# Learned estimates of DFT results for known or invented materials (not simulated directly)

compound	space group	system	functional	remark	result
Ag$_{4}$Pd$_{5}$Sm	Cmmm, orthorhombic	-	ML-DFT (r2SCAN)	-	electron-phonon resistivity at 300 K 6.8 μΩ-cm
PdSbSc	F-43m, cubic	H in an interstitial position	ML-r2SCAN with HSE06 band edges	further charges may be stable	acceptor level (1−/0) above E$_{v}$ 0.08 eV
(11-21) OSnSr$_{3}$ surface	P6$_{3}$/mmc, hexagonal	-	ML-DFT (r2SCAN)	-	ionization potential (IP) 2.34 eV
Cu$_{3}$Mg$_{2}$O$_{6}$Sb	R-3c, rhombohedral	Se on the Sb site	ML-DD-RSH-CAM	further charges may be stable	donor level (0/1+) above E$_{v}$ 1.76 eV